- PbMo2O6 [Pnma, #62]: ML-r2SCAN intrinsic resistivity at 300 K 48 μΩ cm
- Al4NdRu4As2P2O6 [I4/mmm, #139]: ML-PBEsol intrinsic resistivity at 300 K 23.4 μΩ cm
- SrCaPtAl [R3m, #160]: ML-r2SCAN intrinsic resistivity at 300 K 24.3 μΩ cm
- GaHf4Ge3O4 [P-42m, #111]: ML-r2SCAN intrinsic resistivity at 300 K 32.0 μΩ cm
- Mn2CoMg3 [Cmmm, #65]: ML-PBEsol intrinsic resistivity at 300 K 28.3 μΩ cm
- Pr3Co3Re2Ge3Mo2H9 [P63/mmc]: ML-r2SCAN intrinsic resistivity at 300 K 82 μΩ cm
- Sc4FeAg3 [Pmmm, #47]: ML-r2SCAN intrinsic resistivity at 300 K 25.6 μΩ cm
- TiFe5B8 [P-4m2]: ML-r2SCAN intrinsic resistivity at 300 K 43.1 μΩ cm
- U2ScB6C3 [P4/mmm, #123]: ML-PBEsol intrinsic resistivity at 300 K 57 μΩ cm
- PbZr3O2 [C2/m]: ML-r2SCAN intrinsic resistivity at 300 K 88 μΩ cm
- Gd3TePSe [C2/c, #15]: ML-r2SCAN intrinsic resistivity at 300 K 38.9 μΩ cm
- TcRh3 [Pm-3m, #221]: ML-PBEsol intrinsic resistivity at 300 K 9.9 μΩ cm
- Fe3Sn [P63/mmc]: ML-PBEsol intrinsic resistivity at 300 K 22.0 μΩ cm
- TaCrN [P4/nmm, #129]: ML-PBEsol intrinsic resistivity at 300 K 12.3 μΩ cm
- HoRu2AuN [Cmcm, #63]: ML-PBEsol intrinsic resistivity at 300 K 35.6 μΩ cm
- SrHg2Cd9 [I41/amd, #141]: ML-r2SCAN intrinsic resistivity at 300 K 31.9 μΩ cm
- Ta6VPd [I4/mmm, #139]: ML-PBEsol intrinsic resistivity at 300 K 31.2 μΩ cm
- NiNbSi2 [P21/m, #11]: ML-r2SCAN intrinsic resistivity at 300 K 35.6 μΩ cm
- Y4SbS2 [Cmcm, #63]: ML-r2SCAN intrinsic resistivity at 300 K 106 μΩ cm
- Ba4Sb3O10 [I4/mmm, #139]: ML-r2SCAN intrinsic resistivity at 300 K 32.9 μΩ cm
- Sr5Cu6Ni4P10 [Pmma, #51]: ML-r2SCAN intrinsic resistivity at 300 K 41.7 μΩ cm
- LaCe3O4 [Cmmm, #65]: ML-r2SCAN intrinsic resistivity at 300 K 31.3 μΩ cm
- Er3Cr3Zn [P2/m, #10]: ML-r2SCAN intrinsic resistivity at 300 K 112 μΩ cm
- Tm4PdRu2Pb2 [Fm-3m, #225]: ML-r2SCAN intrinsic resistivity at 300 K 43.1 μΩ cm
- Ba10Sr5Ag2Pt4 [R3m]: ML-r2SCAN intrinsic resistivity at 300 K 73 μΩ cm
- CaPtSi [P213, #198]: ML-r2SCAN intrinsic resistivity at 300 K 26.3 μΩ cm
- Hf2ZrMoC2 [Cmm2, #35]: ML-r2SCAN intrinsic resistivity at 300 K 27.2 μΩ cm
- Ge3MgRh2 [P4/mmm, #123]: ML-r2SCAN intrinsic resistivity at 300 K 35.8 μΩ cm
- LaCu2Ge2 [I4/mmm]: ML-r2SCAN intrinsic resistivity at 300 K 15.3 μΩ cm
- TiVCAs [P-3m1, #164]: ML-PBEsol intrinsic resistivity at 300 K 32.1 μΩ cm
- Fe3Ir [P4/mmm, #123]: ML-PBEsol intrinsic resistivity at 300 K 8.6 μΩ cm
- LaGeSb [Cmcm, #63]: ML-r2SCAN intrinsic resistivity at 300 K 26.1 μΩ cm